A fitted model's guesses for known or invented materials (not first-principles results):

| formula | space group | theory | ΔEf [eV per atom] |
|---|---|---|---|
| CuNaKAsS4 | I-4, No. 82 | ML-r²SCAN+rVV10 | -0.72 |
| Ni4LiO8 | C2/m, No. 12 | ML-r²SCAN+U | -0.99 |
| CdGe8Se2 | P-3m1 | ML-r²SCAN+rVV10 | -0.14 |
| Ga3FeO6 | P2_1/m, No. 11 | ML-r²SCAN+U+rVV10 | -2.02 |
| PtTiNa | P4/nmm, No. 129 | ML-r2SCAN meta-GGA | -0.56 |
| EuLuO3 | P2_1, No. 4 | ML-r2SCAN meta-GGA | -3.51 |
| AgNaCl4 | P2_1/c, No. 14 | ML-r²SCAN+rVV10 | -0.99 |
| AlPd3Ho5 | P6_3/mcm, No. 193 | ML-DFT (PBEsol) | -0.70 |